Estimated by a model fitted to DFT

Q: What does surrogate HSE06 give for the Mg_Hf–K_Hf complex in monoclinic HfO₂ [P2₁/c]?
A: The binding energy of the complex (K_Hf′ + Mg_Hf× -> (K_Hf-Mg_Hf)′, energy cost of separating the pair) is 1.77 eV.